Estimated by a model fitted to DFT

estimated r²SCAN+rVV10 run on orthorhombic ZnGeN2(010) covered by cubic Nb3Pt(110) (remark: this method failed a lab check: work of separation) finished: ideal work of separation = 3.38 J/m2
estimated r²SCAN+rVV10 run on rhombohedral Y2C(0001) covered by cubic LaMg(111) finished: ideal work of separation = 1.66 J/m2
estimated r²SCAN+rVV10 run on Cd(0001) on Ni2Si(101) (Co2Si structure) (remark: this method has passed no lab check, and failed one on pairs that react) finished: ideal work of separation = 2 J/m2
estimated r²SCAN+rVV10 run on rhombohedral Sb(0001) covered by hexagonal MoN(11-20) finished: ideal work of separation = 1.41 J/m2
estimated r²SCAN+rVV10 run on cubic LuPd(110) covered by tetragonal VNi3(112) finished: ideal work of separation = 3.8 J/m2
estimated r²SCAN+rVV10 run on cubic NiAl(110) covered by tetragonal FeNi(001) finished: ideal work of separation = 3.68 J/m2
estimated r²SCAN+rVV10 run on cubic GaP(100) covered by cubic Al(100) (remark: this method failed a lab check: work of separation) finished: ideal work of separation = 1.54 J/m2
estimated r²SCAN+rVV10 run on Fd-3m LaRh2(110) on P21/c LaTaO4(001) (remark: this method failed a lab check: work of separation) finished: ideal work of separation = 1.6 J/m2